Surrogate-model predictions

hexagonal SrAgP(10-10) covered by cubic Fe(110)
functional: surrogate r2SCAN+rVV10
remark: this method failed a lab check: work of separation
work of separation: 1.95 J m⁻²

rhombohedral Al4C3(0001) covered by cubic RuAl(100)
functional: surrogate r2SCAN+rVV10
remark: this method failed a lab check: work of separation
work of separation: 3.75 J m⁻²

La(111) in contact with Ti-terminated Ti2AlC(0001)
functional: surrogate r2SCAN+rVV10
remark: this method has passed no lab check, and failed one on pairs that react
work of separation: 2.77 J m⁻²

trigonal MgO2H2(0001) covered by face-centered cubic Pd(110)
functional: surrogate r2SCAN+rVV10
remark: this method failed a lab check: work of separation
work of separation: 0.64 J m⁻²